# Output of a DFT surrogate for possibly hypothetical materials

ML-r2SCAN run on WMo3Ga8V2Ti6 (space group Pmmn, #59) finished: DOS spin polarization at EF = 2 %